ML estimates for possibly hypothetical materials (not simulated directly)

Task: estimate the ML-r2SCAN+D3 result for amorphous Ge0.12As0.11S0.77 (remark: a learned potential made the glass).
Answer: form. energy -0.09 eV atom⁻¹

Q: What does ML-r2SCAN+rVV10 give for rhombohedral HfGa4Se8 [R3m]?
A: The effective mass of holes is 1.06 m_e.

Q: What does ML-r²SCAN give for the ZnO(0001)–CaSi interface?
A: The areal energy density of the interface is -3.49 J/m^2.

Task: estimate the ML-HSE result for hexagonal hafnium diphosphate [P6_3/m].
Answer: estimated bandgap 7.30 eV

Task: estimate the ML-r²SCAN result for triclinic Rh2Cu12Zn6Ca [P1].
Answer: estimated bandgap 0.00 eV

Q: What does an ML model of a dielectric-dependent hybrid + spin-orbit coupling give for the AgTaO3/BaSn0.25Hf0.75O3 heterojunction, pseudomorphic on SrTiO3(001) (remark: this method failed a lab check)?
A: The VBO (AgTaO3 − BaHf0.75Sn0.25O3) is 0.99 eV.

Task: estimate the ML-r2SCAN+rVV10 with HSE06 band edges result for 1L-ZrNCl in contact with PtTe (remark: this method failed a lab check).
Answer: electron injection barrier 0.29 eV

Q: What does ML-r2SCAN+rVV10 give for amorphous Al47Hf32Si21 oxide (remark: a learned potential made the glass)?
A: The energy of formation from the elements is -3.31 eV atom⁻¹.

Q: What does ML-r²SCAN give for monoclinic Ta3CoO9 [P2_1/m]?
A: The isotope-pure κph at T = 300 K, averaged over directions (BTE, r2SCAN) is 6.8 W m⁻¹ K⁻¹.

Q: What does ML-HSE give for Sr5CaNb36O96 [Pm]?
A: The estimated bandgap is 3.74 eV.

Q: What does ML-r²SCAN give for monoclinic NiW3Sb4 [Pm]?
A: The unscreened plasma frequency is 2.71 eV.

Task: estimate the ML-r²SCAN result for tetragonal Lu3SiGe2Pt9 [I4mm].
Answer: unscreened plasma frequency 3.36 eV

Task: estimate the ML-HSE06 + spin-orbit coupling result for In0.9375Ga0.0625As/In0.625Al0.125Ga0.25As on InAs(110) (remark: this method failed a lab check).
Answer: CBO (In0.625Al0.125Ga0.25As − In0.9375Ga0.0625As) 0.08 eV

Task: estimate the ML-r2SCAN+rVV10 result for the B2O3(01−11) (trigonal boria structure)/CoAl(110) interface (remark: this method failed a lab check).
Answer: reversible work per unit area to separate the interface into two free surfaces 0.34 J/m^2

Q: What does ML-HSE give for monoclinic LaCaSrPO6 [Pc]?
A: The optical dielectric constant is 3.52.

Task: estimate the ML-r2SCAN+rVV10 result for 1L-h-BN in contact with Cd(0001).
Answer: unrelaxed separation energy per unit area 0.32 J/m^2